Estimated by a model fitted to DFT

hafnon (HfSiO4), first-neighbour pair formed by substitutional C on the Hf site and C on the Hf sublattice | ML-HSE06 (remark: shallow levels aren't counted) | ε(+2/+1) − E_V 0.74 eV
4H-SiC, single Re atom replacing C paired with F at a site normally held by C at nearest-neighbour distance | ML-HSE06 (remark: shallow levels aren't counted) | +3/+2 level, VBM-referenced 1.13 eV